formula; space group; system; method; remark; result
In0.75Al0.25P/In0.1875Al0.25Ga0.5625As0.75Sb0.25 on GaAs(001); -; -; ML-HSE06+SOC; this method failed a lab check; electron barrier from the first layer into the second -0.05 eV
MnPd2Ga8; C2/m, monoclinic; -; ML-r²SCAN; -; plasma frequency 3.92 eV
Ag2Ga2TeO3; C2, monoclinic; -; ML-r2SCAN+rVV10; -; mean lattice thermal conductivity with one isotope of each element at 300 K by the Boltzmann equation in r2SCAN 0.79 W/(m K)
YMg(110) [Pm-3m]/Ca3GeO(110) [Imma] interface; -; -; ML-r2SCAN+rVV10 with HSE06 band edges; this method failed a lab check; electron barrier 0.55 eV
ZrBe2; P63/mmc, hexagonal; -; ML-r²SCAN; -; formation energy -0.20 eV per atom
Nb3TlGa2W3Se18; P-421m, tetragonal; -; ML-r²SCAN; -; formation energy -0.68 eV per atom
Ho(10-10) [P63/mmc] with a Cr3C(010) [Pnma] overlayer; -; -; ML-r2SCAN+rVV10; this method failed a lab check; work of separation 3.92 J/m²
Y2NiGe3; Amm2; -; ML-r²SCAN; -; predicted band gap 0.00 eV
zinc tungstate; P2/c, monoclinic; nitrogen-for-oxygen substitution (NO); ML-HSE; further charges may be stable; transition level above valence band (+1/0) 1.45 eV
K3PaO2F5; I41/amd; -; ML-HSE; -; predicted band gap 3.80 eV
In(101)/ML WS2 junction; -; -; ML-r2SCAN+rVV10 with HSE06 band edges; this method failed a lab check; electron barrier 0.35 eV
Hg0.625Zn0.375S/In0.0625Ga0.9375As0.8125P0.1875 heterojunction, coherently strained to (110)-oriented GaAs; -; -; ML-HSE06+SOC; this method failed a lab check; electron barrier from the first layer into the second 0.90 eV
BaSrTiF6; P3m1, trigonal; -; ML-r2SCAN+U; -; bulk modulus 63 GPa
In6Ir2O; P21/c, monoclinic; (110) slab; ML-r²SCAN; -; work function 4.05 eV
Sc2Mo3O12; Pbcn; Cl on O's site, in the growth that favours it most; ML-r2SCAN with HSE06 band edges; further charges may be stable; formation energy with Fermi level in mid gap 0.33 eV
RaYAgO3; P21/m, monoclinic; -; ML-r²SCAN; -; static dielectric constant 13.5
amorphous Si37Ga34Ta29 oxide; -; -; ML-r2SCAN+rVV10; a learned potential made the glass; Young's modulus 70 GPa
MgZnSe2; Pmn21; (100) surface, from the bulk band edges; ML-r2SCAN+rVV10; -; ionization potential 6.26 eV
ZnPtF6(01-12) [R-3] with a NbN(100) [Fm-3m] overlayer; -; -; ML-r2SCAN+rVV10; this method failed a lab check; work of separation 2.61 J/m²
amorphous Ta73Ti21La6 oxide; -; -; ML-r²SCAN; a learned potential made the glass; static dielectric constant 21.1
Sr2Ca6Mn7TiO24; P1, triclinic; -; ML-r2SCAN+U; -; mean electron effective mass 0.51 electron masses
K2SeS2O6; P21/c, monoclinic; -; ML-r²SCAN; -; hole mass 11.7 m_e
RbZnAlAs2; Cmme; -; ML-r2SCAN+rVV10; -; hole mass 0.64 m_e
Cs2VOF5; Imm2, orthorhombic; -; ML-r²SCAN; -; mean electron effective mass 33 electron masses